Estimates, from a fitted model

# ML-estimated volume modulus [GPa]
Hf0.97As1.75P0.25 is 134
As6In12Se10Zn is 38.9
Tm12Ge2.44Pb2.56 (I4/mmm) is 64
Ce0.81La0.19O1.885 is 184
Si0.85Ge0.15O2 is 45.5
Nd3AgO6 is 133
Fe2S3 is 62
ZrO3 is 141
Hf4N3 is 237
Mn0.55Fe2.45O4 is 176
KScTi0.75Se1.25O6 is 48.1
LiLaO2 is 101
Ag6NiCl8 is 40.3
MgCdGe2O6 is 123
Zr7Ge3 (P63mc) is 118
CdC4 (P63/mmc) is 101